Values estimated by a neural network for possibly hypothetical materials:

[ML-HSE06 + spin-orbit coupling] InAsP (P content 68.75%)/InAlAs (In content 56.25%), strained to InP (001) (remark: this method failed a lab check): barrier height for electrons going from InAs0.3125P0.6875 to In0.5625Al0.4375As = 0.3 eV
[ML-HSE06 + spin-orbit coupling] AlAs0.0625P0.9375/In0.5Al0.5P on GaAs(110) (remark: this method failed a lab check): barrier height for electrons going from AlAs0.0625P0.9375 to In0.5Al0.5P = 0.3 eV
[ML-HSE06 + spin-orbit coupling] GaAs/Al0.5625Ga0.4375As0.4375Sb0.5625, strained to InP (001) (remark: this method failed a lab check): barrier height for electrons going from GaAs to Al0.5625Ga0.4375As0.4375Sb0.5625 = 0.8 eV
[ML-HSE06 + spin-orbit coupling] Al0.1875Ga0.8125N/In0.1875Al0.5Ga0.3125N on AlN(0001) (remark: this method failed a lab check): barrier height for electrons going from Al0.1875Ga0.8125N to In0.1875Al0.5Ga0.3125N = -0.3 eV